Approximate values from a learned model for materials that may not exist (not simulated directly):

[ML-DD-RSH-CAM] Sr3WN4 (Pmn21), V on W's site (remark: further charges may be stable): charge-state transition level (0/−) referenced to the VBM = 1.65 eV
[ML-DFT-HSE06] ordered Ge0.3125Si0.6875 (P1), Al_Ge (remark: further charges may be stable): charge-state transition level (0/−) referenced to the VBM = 0.02 eV
[ML-r2SCAN+rVV10 with HSE06 band edges] PtY2O4 (C2/m), V_Y (remark: further charges may be stable): charge-state transition level (0/−) referenced to the VBM = 0.65 eV
[ML-DFT-HSE06] GeO2 (P4_2/mnm, #136), Dy atom occupying a Ge lattice site (remark: further charges may be stable; 4f levels left out): charge-state transition level (0/−) referenced to the VBM = 0.43 eV
[ML-DD-RSH-CAM] Ag2CdSiSe2S2 (C2), N on Se's site (remark: further charges may be stable): charge-state transition level (0/−) referenced to the VBM = 0.69 eV
[ML-DFT-HSE06] Cs3B3Se10 (P-1), Se vacancy (remark: further charges may be stable): charge-state transition level (0/−) referenced to the VBM = 2.03 eV
[ML-DD-RSH-CAM] Pb₃GeO₅ (P2₁, no. 4), substitutional Nd on the Pb site (remark: further charges may be stable; 4f levels left out): charge-state transition level (0/−) referenced to the VBM = 3.86 eV
[ML-r2SCAN with HSE06 band edges] Ga2O3 (C2/m), Mn_Ga (remark: further charges may be stable): charge-state transition level (0/−) referenced to the VBM = 3.47 eV
[ML-r2SCAN with HSE06 band edges] LiPO3 (P-1), V_Li (remark: further charges may be stable): charge-state transition level (0/−) referenced to the VBM = 2.00 eV
[ML-DFT-HSE06] BiNaS2 (C2/c), Bi_Na (remark: further charges may be stable): charge-state transition level (0/−) referenced to the VBM = 1.64 eV
[ML-r2SCAN+rVV10 with HSE06 band edges] ThNa2P2 (P-3m1), La_Th (remark: further charges may be stable): charge-state transition level (0/−) referenced to the VBM = 0.19 eV
[ML-DFT-HSE06] HfSiO4 (F-43m), Sm_Hf (remark: further charges may be stable; 4f levels left out): charge-state transition level (0/−) referenced to the VBM = 1.20 eV
[ML-r2SCAN+rVV10 with HSE06 band edges] AlInCu2Te4 (I-42m), Mg_Al (remark: further charges may be stable): charge-state transition level (0/−) referenced to the VBM = 0.03 eV
[ML-r2SCAN with HSE06 band edges] CsLi4Ca2Nb3F22 (P21), Li vacancy (remark: further charges may be stable): charge-state transition level (0/−) referenced to the VBM = 1.15 eV
[ML-r2SCAN+rVV10 with HSE06 band edges] Ga4GeSb2Te (I-42m), Sb_Te (remark: further charges may be stable): charge-state transition level (0/−) referenced to the VBM = 0.00 eV
[ML-r2SCAN with HSE06 band edges] MgZr2O5 (C2/m), Rb on Mg's site (remark: further charges may be stable): charge-state transition level (0/−) referenced to the VBM = 1.56 eV
[ML-r2SCAN with HSE06 band edges] ZnP2 (P43212), S_P (remark: further charges may be stable): charge-state transition level (0/−) referenced to the VBM = 1.68 eV
[ML-r2SCAN with HSE06 band edges] Zr2La2O7 (C2/m), Al_Zr (remark: further charges may be stable): charge-state transition level (0/−) referenced to the VBM = 1.21 eV
[ML-r2SCAN with HSE06 band edges] MgSiO3 (R-3), N on O's site (remark: further charges may be stable): charge-state transition level (0/−) referenced to the VBM = 3.32 eV
[ML-DFT-HSE06] AlAgO2 (R-3m), Be_Al (remark: further charges may be stable): charge-state transition level (0/−) referenced to the VBM = 0.14 eV
[ML-r2SCAN with HSE06 band edges] ScYO2Se (P21/m), Mg_Sc (remark: further charges may be stable): charge-state transition level (0/−) referenced to the VBM = 0.28 eV
[ML-r2SCAN with HSE06 band edges] MgCu2SiSe4 (Pmn21), Al_Si (remark: further charges may be stable): charge-state transition level (0/−) referenced to the VBM = 0.09 eV
[ML-r2SCAN with HSE06 band edges] aktashite (Hg3Cu6As4S12), Cu_Hg (remark: further charges may be stable): charge-state transition level (0/−) referenced to the VBM = 0.03 eV
[ML-DFT-HSE06] Be2GeSiAs4 (I-4), As vacancy (remark: further charges may be stable): charge-state transition level (0/−) referenced to the VBM = 0.93 eV